ML estimates (not calculations):

With ML-DFT-HSE06, we obtain for AuBiNiMoO₆ (P2₁, no. 4) a ΔHf of -1.27 eV per atom.
Calculations on LaYMg2 (P4/mmm) with ML-DFT-r2SCAN yield a ΔHf of -0.10 eV per atom.
With ML-r2SCAN+rVV10, we obtain for SiAs2O4 (C2) a ΔHf of -1.85 eV per atom.
With ML-r2SCAN+rVV10, we obtain for Be₃VO₄ (I4̄2m, no. 121) a ΔHf of -2.68 eV per atom.
Calculations on K₄In₂SiB₂O₁₀ (P1̄, no. 2) with ML-DFT-r2SCAN yield a ΔHf of -2.29 eV per atom.
With ML-r2SCAN+U+rVV10, we obtain for Li5Fe6O12 (P-1) a ΔHf of -1.84 eV per atom.
With ML-DFT-r2SCAN, we obtain for LaMgSc₃Ni₁₀F (C2, no. 5) a ΔHf of -0.62 eV per atom.
Calculations on VPdCuP₂ (P2₁/m, no. 11) with ML-r2SCAN+rVV10 yield a ΔHf of -0.47 eV per atom.
With ML-DFT-r2SCAN, we obtain for Cr₄Pt₃ (Pnma, no. 62) a ΔHf of -0.29 eV per atom.
Calculations on Ca3Hf3InP4N13 (P21/c) with ML-DFT-r2SCAN yield a ΔHf of -1.28 eV per atom.
Calculations on Ag2ZnSc (Pmm2) with ML-DFT-r2SCAN yield a ΔHf of -0.20 eV per atom.
Calculations on cesium metazirconate (Cmce, no. 64) with ML-r2SCAN+rVV10 yield a ΔHf of -2.68 eV per atom.
With ML-DFT-r2SCAN, we obtain for Ba₂Ca₁₅La₃ (P3̄m1, no. 164) a ΔHf of 0.04 eV per atom.
Calculations on Ca6CuSb2Pd27 (Fmm2) with ML-DFT-r2SCAN yield a ΔHf of -0.46 eV per atom.
Calculations on CuFe4N4 (P-4) with ML-DFT-r2SCAN yield a ΔHf of -0.01 eV per atom.
With ML-DFT-PBEsol, we obtain for Sr₈Ac₉La₃N₈ (F4̄3m, no. 216) a ΔHf of -0.70 eV per atom.